Surrogate-model predictions

| Crystal | Functional | Remark | Ideal work of separation [J/m²] |
|---|---|---|---|
| Nb3Sn(100)/NaCl(110) interface | ML-r2SCAN+rVV10 | this method failed a lab check: work of separation | 0.67 |
| RuO2(110)/Ba2Bi2O5(100) interface | ML-r2SCAN+rVV10 | this method failed a lab check: work of separation | 1.26 |
| NiB(010)/TiB2(10-12) interface | ML-r2SCAN+rVV10 | - | 3.82 |
| La2Sn2O7(100)/GaP(100) interface | ML-r2SCAN+rVV10 | - | 2.79 |
| ZrSi2(010)/Cu2ZnSiS4(010) interface | ML-r2SCAN+rVV10 | this method failed a lab check: work of separation | 1.46 |
| Bi2Ir2O7(111)/Pt6Si5(001) interface | ML-r2SCAN+rVV10 | - | 2.54 |
| cubic ZrO2(110)/LiI(110) interface | ML-r2SCAN+rVV10 | - | 0.78 |
| BaAg5(10-10)/Zn2SnO4(010) [spinel (110)] interface | ML-r2SCAN+rVV10 | this method failed a lab check: work of separation | 2.43 |
| Fm-3m BaS(100) on Fm-3m PbTe(110) | ML-r2SCAN+rVV10 | - | 0.43 |
| Pr(0001)/Ag2F(01-11) interface | ML-r2SCAN+rVV10 | - | 2.78 |
| P2/c InTaO4(010) on F-43m VFeSb(110) | ML-r2SCAN+rVV10 | - | 1.51 |
| Pnma Ca3SiO(001) on Fm-3m Ar(111) | ML-r2SCAN+rVV10 | - | 0.18 |
| P6/mmm TiB2(10-11) on I-4 Zr3Te(101) | ML-r2SCAN+rVV10 | - | 2.89 |
| Bi(0001) on TiSi2(001) (C49 structure) | ML-r2SCAN+rVV10 | this method has passed no lab check, and failed one on pairs that react | 0.76 |
| IrO2(100)/CaO(100) interface | ML-r2SCAN+rVV10 | this method failed a lab check: work of separation | 0.98 |
| LaNbO4(22-1)/RbTmO2(10-14) interface | ML-r2SCAN+rVV10 | - | 1.12 |
| PdGa(110)/SrS2(112) interface | ML-r2SCAN+rVV10 | this method failed a lab check: work of separation | 0.97 |
| Sc5Ge3(10-10)/B13C2(01-12) interface | ML-r2SCAN+rVV10 | - | 4.08 |
| Nb4N5(001)/NbP(001) interface | ML-r2SCAN+rVV10 | - | 3.63 |
| Pnma IrSi(011) on Fm-3m ScSb(100) | ML-r2SCAN+rVV10 | - | 1.61 |
| t-HfO2(100)/ZnSiN2(010) interface | ML-r2SCAN+rVV10 | - | 1.81 |
| P-6m2 ZrTe(10-11) on P63/mmc Zr2InN(0001) | ML-r2SCAN+rVV10 | - | 2.82 |
| RuAl(110) bonded to MoSi2(110) | ML-r2SCAN+rVV10 | this method has passed no lab check, and failed one on pairs that react | 4.51 |
| Pm-3m SrTl(100) on Pm-3m ScAl3(100) | ML-r2SCAN+rVV10 | - | 2.05 |
| I-42d AgInS2(110) on I-42d ZnSnP2(110) | ML-r2SCAN+rVV10 | - | 1.5 |
| LaSeF(0001)/WSe2(0001) interface | ML-r2SCAN+rVV10 | - | 0.21 |
| SrHg(111)/V3Sb(110) interface | ML-r2SCAN+rVV10 | - | 2.43 |
| P42/mnm FeGa3(101) on F-43m YNiBi(110) | ML-r2SCAN+rVV10 | - | 2.27 |
| V2C(110)/ScAlO3(100) interface | ML-r2SCAN+rVV10 | this method failed a lab check: work of separation | 2.92 |
| Ti6O(0001)/CdZnTe2(100) [zincblende (110)] interface | ML-r2SCAN+rVV10 | this method failed a lab check: work of separation | 2.11 |
| SrNb4O6(001)/ZnAl2O4(100) interface | ML-r2SCAN+rVV10 | this method failed a lab check: work of separation | 2.53 |
| Al4C3(0001)/YN(100) interface | ML-r2SCAN+rVV10 | - | 1.04 |